Estimates, from a fitted model

Each compound, then its ML-estimated elastic stiffness constant C13 [GPa]
SbS 17.6
Sb3N 27.2
SrPtF6 22.8
Sr2YbI2F5 16.6
Mo0.6O0.4 185
Se0.8S0.2 17.8
Cr0.6Co1.4O3 96
SrBrCl 23.3
SrTi2HF9 42.6
Zr0.91Ce0.09O2 77
KTl2NiTeCl9 11.0
Ga0.4Sb0.6AsO4 20.7
CaAs2 22.2
Gd0.8Y0.2 21.6
Ca6Tl2Si3Sn4O21 63
PrNi2Sn2C (I4/mmm) 76
Mn2.34Sn1.66 29.9